Learned estimates of DFT results for materials that may not exist (not first-principles results)

orthorhombic Ac₃Ba₃Li₄Sm₂Te₁₄Y [Pnma, No. 62] | ML-G0W0 with spin-orbit coupling (remark: 4f levels left out) | predicted band gap 1.90 eV